1. Bi3SbTe6 [R-3m], N on Te's site, in the growth that favours it most: ML-r²SCAN+rVV10 with HSE06 band edges (remark: further charges may be stable) formation energy (charge 0, Fermi level at VBM) 3.46 eV
2. Ag16Cd8GeS32Si7 [Cm], Sb incorporated on the Ge sublattice (SbGe), optimal growth conditions for forming the defect: ML-r²SCAN+rVV10 with HSE06 band edges (remark: further charges may be stable) formation energy (charge 0, Fermi level at VBM) 0.93 eV
3. double perovskite MoO6Sr2Zn [I4/m], Mn incorporated on the Zn sublattice (MnZn), optimal growth conditions for forming the defect: ML-r²SCAN with HSE06 band edges (remark: further charges may be stable) formation energy (charge 0, Fermi level at VBM) 0.11 eV
4. Li7TaO6 [R3], Te on O's site, in the growth that favours it most: ML-r²SCAN with HSE06 band edges (remark: further charges may be stable) formation energy (charge 0, Fermi level at VBM) 2.78 eV
5. CdGe2P4Zn [I-4], Al incorporated on the Ge sublattice (AlGe), optimal growth conditions for forming the defect: ML-r²SCAN with HSE06 band edges (remark: further charges may be stable) formation energy (charge 0, Fermi level at VBM) 0.89 eV
6. hafnium pyrovanadate [Pa-3], Cl incorporated on the O sublattice (Cl_O), optimal growth conditions for forming the defect: ML-r²SCAN with HSE06 band edges (remark: further charges may be stable) formation energy (charge 0, Fermi level at VBM) 1.26 eV
7. As2Po3 [C2/m], H at an interstitial site (H_i), optimal growth conditions for forming the defect: ML-r²SCAN+rVV10 with HSE06 band edges (remark: further charges may be stable) formation energy (charge 0, Fermi level at VBM) 1.55 eV
8. Bi2DyIO4 [P4/mmm], F incorporated on the O sublattice (FO), optimal growth conditions for forming the defect: ML-r²SCAN with HSE06 band edges (remark: further charges may be stable) formation energy (charge 0, Fermi level at VBM) 0.82 eV
9. As4Ga4HgS [R3m], missing Ga atom (VGa), optimal growth conditions for forming the defect: ML-r²SCAN+rVV10 with HSE06 band edges (remark: further charges may be stable) formation energy (charge 0, Fermi level at VBM) 2.79 eV
10. S4Y2Zn [Pnma], Tb incorporated on the Y sublattice (TbY), optimal growth conditions for forming the defect: ML-r²SCAN with HSE06 band edges (remark: further charges may be stable) formation energy (charge 0, Fermi level at VBM) 0.05 eV
11. BaMg2P2 [P-3m1], Ti on Mg's site, in the growth that favours it most: ML-r²SCAN+rVV10 with HSE06 band edges (remark: further charges may be stable) formation energy (charge 0, Fermi level at VBM) 1.16 eV
12. AgTeTl [Pnma], I incorporated on the Te sublattice (ITe), optimal growth conditions for forming the defect: ML-r²SCAN+rVV10 with HSE06 band edges (remark: further charges may be stable) formation energy (charge 0, Fermi level at VBM) 1.29 eV
13. Al4CaO8Sr [R-3], Cl incorporated on the O sublattice (ClO), optimal growth conditions for forming the defect: ML-r²SCAN with HSE06 band edges (remark: further charges may be stable) formation energy (charge 0, Fermi level at VBM) 3.38 eV
14. Mg4TeSe3 [R3m], O on Te's site, in the growth that favours it most: ML-r²SCAN+rVV10 with HSE06 band edges (remark: further charges may be stable) formation energy (charge 0, Fermi level at VBM) 1.10 eV
15. AgInSe3Zn [Cm], Cd incorporated on the Ag sublattice (CdAg), optimal growth conditions for forming the defect: ML-r²SCAN+rVV10 with HSE06 band edges (remark: further charges may be stable) formation energy (charge 0, Fermi level at VBM) 0.58 eV
16. Cu2GeHgS4 [I-42m], Mg incorporated on the Cu sublattice (MgCu), optimal growth conditions for forming the defect: ML-r²SCAN with HSE06 band edges (remark: further charges may be stable) formation energy (charge 0, Fermi level at VBM) 0.97 eV
17. MgSc2Te5Zn [Cmc2_1], Zn-on-Mg antisite defect (ZnMg), optimal growth conditions for forming the defect: ML-r²SCAN+rVV10 with HSE06 band edges (remark: further charges may be stable) formation energy (charge 0, Fermi level at VBM) 0.32 eV
18. BiAl3O6 [P21/c], Al vacancy, in the growth that favours it most: ML-r²SCAN with HSE06 band edges (remark: further charges may be stable) formation energy (charge 0, Fermi level at VBM) 5.43 eV
19. AgCuAl2Te4 [I-42m], Sr on Ag's site, in the growth that favours it most: ML-r²SCAN+rVV10 with HSE06 band edges (remark: further charges may be stable) formation energy (charge 0, Fermi level at VBM) 2.94 eV
20. La3AgGeSe7 [P63], C on Ge's site, in the growth that favours it most: ML-r²SCAN+rVV10 with HSE06 band edges (remark: further charges may be stable) formation energy (charge 0, Fermi level at VBM) 2.11 eV
21. Ba4Hf3Se10 [I4/mmm], interstitial Ba (Ba_i), optimal growth conditions for forming the defect: ML-r²SCAN with HSE06 band edges (remark: further charges may be stable) formation energy (charge 0, Fermi level at VBM) 2.67 eV
22. copper selenophosphate [I-42m], N incorporated on the Se sublattice (NSe), optimal growth conditions for forming the defect: ML-r²SCAN with HSE06 band edges (remark: further charges may be stable) formation energy (charge 0, Fermi level at VBM) 2.31 eV
23. Al2GaP3 [Cc], Er incorporated on the Ga sublattice (ErGa), optimal growth conditions for forming the defect: ML-r²SCAN with HSE06 band edges (remark: further charges may be stable) formation energy (charge 0, Fermi level at VBM) 2.20 eV
24. hafnium oxysulfide [P2_13], Au incorporated on the Hf sublattice (AuHf), optimal growth conditions for forming the defect: ML-r²SCAN with HSE06 band edges (remark: further charges may be stable) formation energy (charge 0, Fermi level at VBM) 4.23 eV
25. MgSe4Zn3 [P-43m], Co incorporated on the Zn sublattice (CoZn), optimal growth conditions for forming the defect: ML-r²SCAN with HSE06 band edges (remark: further charges may be stable) formation energy (charge 0, Fermi level at VBM) 0.14 eV
26. Al3As4In [P-43m], In-on-Al antisite defect (InAl), optimal growth conditions for forming the defect: ML-r²SCAN+rVV10 with HSE06 band edges (remark: further charges may be stable) formation energy (charge 0, Fermi level at VBM) -0.02 eV
27. Ca3OSi [Imma], F incorporated on the O sublattice (FO), optimal growth conditions for forming the defect: ML-r²SCAN with HSE06 band edges (remark: further charges may be stable) formation energy (charge 0, Fermi level at VBM) 0.89 eV
28. magnesium silicon phosphide [I-42d], Si-on-P antisite defect (SiP), optimal growth conditions for forming the defect: ML-r²SCAN with HSE06 band edges (remark: further charges may be stable) formation energy (charge 0, Fermi level at VBM) 1.83 eV
29. Pd3Se8Ta2 [Pbam], Ti incorporated on the Ta sublattice (TiTa), optimal growth conditions for forming the defect: ML-r²SCAN with HSE06 band edges (remark: further charges may be stable) formation energy (charge 0, Fermi level at VBM) 0.83 eV
30. Cd4MgS5 [R3m], Al incorporated on the Mg sublattice (AlMg), optimal growth conditions for forming the defect: ML-r²SCAN with HSE06 band edges (remark: further charges may be stable) formation energy (charge 0, Fermi level at VBM) 0.66 eV
31. Bi3LaTe6 [P2_1/m], Zn incorporated on the La sublattice (ZnLa), optimal growth conditions for forming the defect: ML-r²SCAN+rVV10 with HSE06 band edges (remark: further charges may be stable) formation energy (charge 0, Fermi level at VBM) 1.61 eV
32. Sr2GaAlSe5 [Cmc21], Br on Se's site, in the growth that favours it most: ML-r²SCAN+rVV10 with HSE06 band edges (remark: further charges may be stable) formation energy (charge 0, Fermi level at VBM) 1.39 eV